* AuCaSi₃Y in P6/mmm: ML-r²SCAN bulk modulus 89 GPa
* a-ZrO₂ covered by Fe: ML-r²SCAN (remark: a learned potential made the glass) unrelaxed work of separation 2.35 J/m²
* monolayer antimonene on Zn(10-10): ML-r2SCAN+rVV10 with HSE06 band edges (remark: this method failed a lab check) electron barrier 0.79 eV
* SrPd2GaP in I4mm: ML-r²SCAN shear modulus 38.1 GPa
* GeInSe in R3̄m, Sb_Se defect: ML-r2SCAN+rVV10 with HSE06 band edges (remark: further charges may be stable) transition level above valence band (+1/0) 0.01 eV
* NaBiO2 in P63/mmc: ML-r2SCANh (remark: without LO-TO splitting) highest zone-center phonon 491 cm⁻¹
* C₁₁H₁₀N₂ in P1̄: ML-r2SCAN+rVV10 hole mass 6.4 m_e
* amorphous N52Al48 oxide: ML-r²SCAN (remark: a learned potential made the glass) static dielectric constant 6.86
* GaS₃Sr(310) surface in Pbca: ML-r²SCAN ionization energy 5.17 eV
* K6Mo2W4O21 in C2/m: ML-r²SCAN electronic permittivity by r2SCAN 2.88
* MgZnSe2 in Pmn21, Sb on Se's site: ML-r2SCAN+rVV10 with HSE06 band edges (remark: further charges may be stable) transition level above valence band (0/-1) 1.38 eV
* film of KMgF₃(110) on Sb(0001): ML-r2SCAN+rVV10 (remark: this method failed a lab check) work of separation 0.28 J/m²
* I41/amd YSi2(103) on I4/mcm TlInTe2(100): ML-r2SCAN+rVV10 with HSE06 band edges (remark: this method failed a lab check) electron barrier 0.07 eV
* amorphous Si-Ti-Al-O (cation ratio Si:Ti:Al = 57:36:7): ML-r2SCAN+rVV10 (remark: a learned potential made the glass) density 2.69 g/cm³
* AmNSc in P3̄: ML-rev-vdW-DF2 predicted band gap 0.00 eV
* fcc Ag, isolated Ru solute atom: ML-r²SCAN heat of solution from its element 2.03 eV
* Ca₂LaO₁₁Ta₃(001) surface in Immm, from the bulk band edges: ML-r²SCAN ionization energy 7.12 eV
* O₆ReTi₂ in P4₂/mnm: ML-r2SCAN+U and HSE06 electronic permittivity 7.24
* film of Ru₄Si₃(010) on TiN(100): ML-r2SCAN+rVV10 (remark: this method failed a lab check) work of separation 2.13 J/m²
* Td-MoTe₂/1L ZrSe₃ junction: ML-r2SCAN+rVV10 unrelaxed work of separation 0.31 J/m²
* HgZn4Te4Se in Imm2, interstitial H, in the growth that favours it most: ML-r2SCAN+rVV10 with HSE06 band edges (remark: further charges may be stable) formation energy with Fermi level in mid gap 1.89 eV
* monolayer α-In2Se3 (tetrahedral In down) on Td-MoTe2: ML-r2SCAN+rVV10 unrelaxed work of separation 0.24 J/m²
* O₄TiV₂ in Fd3̄m: ML-HSE06, on the structure from r2SCAN+U electronic permittivity 5.72
* La3CoGe in P1: ML-r²SCAN plasma frequency 1.48 eV